Surrogate-model predictions

hexagonal Pd2Si(10-10) deposited on cubic GaN(110) was studied in surrogate r2SCAN+rVV10 (remark: this method failed a lab check: work of separation), where its work of separation equals 2.28 J/m².
tetragonal Ta2Ni(110) deposited on hexagonal Sr(10-10) was studied in surrogate r2SCAN+rVV10, where its work of separation equals 2.34 J/m².
Within surrogate r2SCAN+rVV10, cubic Ge(100) deposited on hexagonal CdS(10-10) is found to have a work of separation of 0.9 J/m².
Within surrogate r2SCAN+rVV10, Pnma CoB(210) on Cmcm BaZnOS(010) (remark: this method failed a lab check: work of separation) is found to have a work of separation of 0.93 J/m².
rhombohedral B(01-12) deposited on hexagonal AlN(10-10) was studied in surrogate r2SCAN+rVV10, where its work of separation equals 2.84 J/m².
Pm-3m Sc3InN(111) on Pm-3m YbIn(111) was studied in surrogate r2SCAN+rVV10, where its work of separation equals 2.41 J/m².
Within surrogate r2SCAN+rVV10, Im-3m Na(110) on Pnma SrSnO3(001) (remark: this method failed a lab check: work of separation) is found to have a work of separation of 1.43 J/m².
tetragonal InGaAs2(100) [zincblende (110)] deposited on cubic Ca2Nb2O7(110) was studied in surrogate r2SCAN+rVV10, where its work of separation equals 0.48 J/m².
Within surrogate r2SCAN+rVV10, orthorhombic FeAl3Si2(001) deposited on tetragonal SrHBr(001) (remark: this method failed a lab check: work of separation) is found to have a work of separation of 0.32 J/m².
tetragonal MnGa(001) deposited on tetragonal HgCdTe2(100) [zincblende (110)] was studied in surrogate r2SCAN+rVV10 (remark: this method failed a lab check: work of separation), where its work of separation equals 1.74 J/m².
Within surrogate r2SCAN+rVV10, orthorhombic Mo2C(101) deposited on tetragonal RuO2(100) is found to have a work of separation of 3.87 J/m².
cubic InTe(100) deposited on tetragonal Ag2ZnSnS4(001) was studied in surrogate r2SCAN+rVV10 (remark: this method failed a lab check: work of separation), where its work of separation equals 0.56 J/m².
a Pt(001) coating on Ti-terminated CaTiO3(010) was studied in surrogate r2SCAN+rVV10 (remark: this method failed a lab check: a work of adhesion's change between two substrates), where its work of separation equals 1.38 J/m².
Within surrogate r2SCAN+rVV10, tetragonal TaMoN(001) deposited on rhombohedral LiPb(11-20) is found to have a work of separation of 1.11 J/m².
Within surrogate r2SCAN+rVV10, cubic TiN(100) deposited on hexagonal SrAg5(0001) is found to have a work of separation of 1.25 J/m².
Within surrogate r2SCAN+rVV10, cubic Nb(110) deposited on tetragonal ZnGeAs2(110) (remark: this method failed a lab check: work of separation) is found to have a work of separation of 2.74 J/m².